Estimates, from a fitted model

# ML-estimated fundamental gap [electron volts]; ML-estimated fusion temperature [kelvins]; ML-estimated volume per atom [Å³/atom]; ML-estimated highest zone-center phonon frequency [cm^-1]; ML-estimated Debye temperature [kelvin]
Ir<sub>2</sub>SrS<sub>5</sub>: 1.2 1580 19.27 388 272
Al0.18In0.82CuSe2: 1.2 1238 23.8 327 228
Na1.9K0.1AlNiF7: 5.8 1197 11.99 659 472
SnNaAgMnSe<sub>4</sub>: 1.6 948 27.3 251 164
Mo0.85W0.15S2: 2.0 1526 17.68 472 303
Ca<sub>2</sub>Ru<sub>0.96</sub>Ti<sub>0.04</sub>O<sub>4</sub>: 1.1 1822 12.69 705 399
Tl0.94V2.91Nb0.09Se3: 0.37 1438 19.60 301 214
SnHfO<sub>4</sub>: 4.8 2413 11.83 777 498
Rb0.25Li0.75CaAlF6: 12.0 1156 12.40 646 461
W<sub>3</sub>V<sub>4</sub>Al<sub>4</sub>Ba<sub>4</sub>O<sub>26</sub>: 2.1 1738 13.43 1001 393
ErKSiS<sub>4</sub>: 3.6 1354 24.3 534 245
InN<sub>0.87</sub>Sb<sub>0.13</sub>: 0.50 1347 17.24 568 330
PtS<sub>0.9</sub>Se<sub>0.1</sub>: 1.0 1497 18.31 454 236
Cs2AgBi0.65Sb0.35Br6: 2.1 813 36.1 186 138
Cs3Bi0.66Sb1.34Br9: 2.4 934 38.3 209 127
NaMg<sub>0.15</sub>Zn<sub>0.85</sub>AsO<sub>4</sub>: 4.5 1162 13.73 919 358